Neural-network predictions for materials that may not exist (not first-principles results).

[ML-DFT (r2SCAN)] non-crystalline (Al2O3)0.56(Nb2O5)0.164(TiO2)0.276 (remark: a learned potential made the glass): static dielectric constant = 13.9
[ML-DFT (r2SCAN)] amorphous Co67B33 oxynitride with 43% N (remark: a learned potential made the glass): static dielectric constant = 11.8
[ML-DFT (r2SCAN)] non-crystalline (HfO2)0.71(WO3)0.29 (remark: a learned potential made the glass): static dielectric constant = 15.5
[ML-DFT (r2SCAN)] non-crystalline Hf0.6Al0.4O1.33N0.31 (remark: a learned potential made the glass): static dielectric constant = 16.7
[ML-DFT (r2SCAN)] amorphous B60Na34Ge6 oxide (remark: a learned potential made the glass): static dielectric constant = 5.46
[ML-DFT (r2SCAN)] non-crystalline Ge20As58Se22 (at.%) (remark: a learned potential made the glass): static dielectric constant = 15.0
[ML-DFT (r2SCAN)] non-crystalline (Ta2O5)0.379(TiO2)0.428(HfO2)0.193 (remark: a learned potential made the glass): static dielectric constant = 21.2
[ML-DFT (r2SCAN)] non-crystalline Ge24Sb33S43 (at.%) (remark: a learned potential made the glass): static dielectric constant = 21.1
[ML-DFT (r2SCAN)] amorphous Ti70Cu30 oxide (remark: a learned potential made the glass): static dielectric constant = 27.8
[ML-DFT (r2SCAN)] non-crystalline (Sc2O3)0.6(Nb2O5)0.4 (remark: a learned potential made the glass): static dielectric constant = 23.0
[ML-DFT (r2SCAN)] non-crystalline SnO2–In2O3–Ga2O3 (61.1 mol% SnO2, 25 mol% In2O3, 13.9 mol% Ga2O3) (remark: a learned potential made the glass): static dielectric constant = 14.8
[ML-DFT (r2SCAN)] non-crystalline (In2O3)0.232(ZnO)0.38(Al2O3)0.176(SnO2)0.211 (remark: a learned potential made the glass): static dielectric constant = 13.4